amorphous As71Sr29 oxide by ML-r2SCAN with HSE06's shift (remark: a learned potential made the glass; this method failed a lab check) => predicted Tauc gap 4.5 eV
amorphous Ta85Si15 oxide by ML-r2SCAN with HSE06's shift (remark: a learned potential made the glass; this method failed a lab check) => predicted Tauc gap 4.8 eV
amorphous B0.48Si0.34Hf0.18O1.76 by ML-r2SCAN with HSE06's shift (remark: a learned potential made the glass; this method failed a lab check) => predicted Tauc gap 6.5 eV
amorphous Mg0.39Pb0.35Al0.2Ti0.06O1.16 by ML-r2SCAN with HSE06's shift (remark: a learned potential made the glass; this method failed a lab check) => predicted Tauc gap 3.4 eV
amorphous Ge0.58Si0.06Sb0.13S0.23 by ML-r2SCAN with HSE06's shift (remark: a learned potential made the glass; this method failed a lab check) => predicted Tauc gap 0.5 eV
amorphous HfOxNy (O:N = 39:61) by ML-r2SCAN with HSE06's shift (remark: a learned potential made the glass; this method failed a lab check) => predicted Tauc gap 3.0 eV
amorphous Zn51Al31Mo11Ge7 oxide by ML-r2SCAN with HSE06's shift (remark: a learned potential made the glass; this method failed a lab check) => predicted Tauc gap 3.8 eV
amorphous Zr0.76La0.18Si0.06O1.91 by ML-r2SCAN with HSE06's shift (remark: a learned potential made the glass; this method failed a lab check) => predicted Tauc gap 5.2 eV
amorphous Ge0.25As0.08Se0.67 by ML-r2SCAN with HSE06's shift (remark: a learned potential made the glass; this method failed a lab check) => predicted Tauc gap 1.7 eV
amorphous Ge30Sb26Se44 by ML-r2SCAN with HSE06's shift (remark: a learned potential made the glass; this method failed a lab check) => predicted Tauc gap 0.7 eV
amorphous ZrHfLaOxNy (Zr:Hf:La = 56:23:21, O:N = 71:29) by ML-r2SCAN with HSE06's shift (remark: a learned potential made the glass; this method failed a lab check) => predicted Tauc gap 3.5 eV
amorphous Sn0.69Mg0.31O1.69 by ML-r2SCAN with HSE06's shift (remark: a learned potential made the glass; this method failed a lab check) => predicted Tauc gap 2.6 eV
amorphous Al0.54Hf0.42Pb0.04O1.69 by ML-r2SCAN with HSE06's shift (remark: a learned potential made the glass; this method failed a lab check) => predicted Tauc gap 5.2 eV
amorphous As0.14Sb0.28Se0.58 by ML-r2SCAN with HSE06's shift (remark: a learned potential made the glass; this method failed a lab check) => predicted Tauc gap 1.4 eV
amorphous Ge86Bi14 oxide by ML-r2SCAN with HSE06's shift (remark: a learned potential made the glass; this method failed a lab check) => predicted Tauc gap 4.7 eV
amorphous Hf0.69Al0.23Mg0.08O1.805 by ML-r2SCAN with HSE06's shift (remark: a learned potential made the glass; this method failed a lab check) => predicted Tauc gap 5.6 eV